# A fitted model's guesses for known or invented materials (not first-principles results)

(ZnO)0.901(Al2O3)0.099 glass | ML-r2SCAN (remark: a learned potential made the glass) | low-frequency dielectric constant: 11.3